Estimated by a model fitted to DFT

silicon, nearest-neighbor pair of an extra, interstitial Mn atom and substitutional Ru on the Si sublattice | ML-predicted HSE06 (remark: shallow levels aren't counted) | CBM-referenced depth of ε(0/-1) 0.03 eV
4H-SiC, S replacing a C atom paired with a Co atom at an interstitial site | estimated HSE06 (remark: shallow levels aren't counted) | +3/+2 thermodynamic level below the CBM 1.81 eV